ML-r2SCAN+rVV10 shifted to the HSE06 gap predicts that PbZnCl₄ in I4₁/amd has an onset of direct absorption at 1 per μm of 5.12 eV. ML-r2SCAN gives CN in P2₁ a largest longitudinal g of 45 mV m/N. ML-r2SCAN+U gives Ba₂CrF₇ in C2/c a lead of parallel spins over the best other order of 0 meV per magnetic atom. ML-r2SCAN gives MgBeS₂ in Cm a vibrational free energy (600 K) of -59 meV/atom. ML-r2SCAN with HSE06 band edges predicts that the interface between VPd₂ and GaN (10-10) (remark: this method failed a lab check) has a hole barrier of 2.23 eV. ML-HSE06+D3, of the electrons alone, at long wavelengths predicts that CuGaSn₂P₄ in I-42m has a birefringence of 0.030. ML-r2SCAN+rVV10 predicts that Na2SeS4 in Pnma has an elastic constant (C33) of 33 GPa. ML-r2SCAN + spin-orbit coupling gives CsMgScS3 in Cmcm a conduction spin splitting coefficient α of 0.0000 eV Å.